Learned estimates of DFT results for real and hypothetical materials (not first-principles results).

ML-r2SCAN meta-GGA run on KCaReO₅ [Cmcm, no. 63] finished: log-log slope of magnetic moment versus volume = 0.05
ML-r2SCAN meta-GGA run on CaCoSc₄ [Pmma, no. 51] finished: log-log slope of magnetic moment versus volume = 2.17
ML-r2SCAN+U run on ZnVSnO₄ [C2/c, no. 15] finished: log-log slope of magnetic moment versus volume = 0.19
ML-r2SCAN+U run on BiNiSnO₆ [P4₂nm, no. 102] finished: log-log slope of magnetic moment versus volume = 0.54
ML-r2SCAN+rVV10 run on CrTa₂Te₆ [P-1, no. 2] finished: log-log slope of magnetic moment versus volume = 0.34
ML-r2SCAN meta-GGA run on LuMn₆Al₆Re₂B₂ [Cm, no. 8] finished: log-log slope of magnetic moment versus volume = 1.71
ML-r2SCAN meta-GGA run on LaTaTiIn₅Ir₄ [R3, no. 146] finished: log-log slope of magnetic moment versus volume = 2.67
ML-r2SCAN meta-GGA run on LuFe₂Al₂ [I4/mmm, no. 139] finished: log-log slope of magnetic moment versus volume = 0.95